Estimates for ideal, clean interfaces

film of nickel monosilicide (001) (Pnma) on Ir3Si(001) (I4/mcm) / ML-r2SCAN+rVV10 / work of interfacial separation: 4.4 J m⁻²